Estimated by a model fitted to DFT

ML-estimated r2SCAN+rVV10 gives PdHg(111) (P4/mmm) on a LaS(100) (Fm-3m) substrate a work of separation of 2.05 J/m2.
ML-estimated r2SCAN+rVV10 gives MoP(0001) (P-6m2) on a SrZnO2(001) (Pnma) substrate (remark: this method failed a lab check: work of separation) a work of separation of 2.64 J/m2.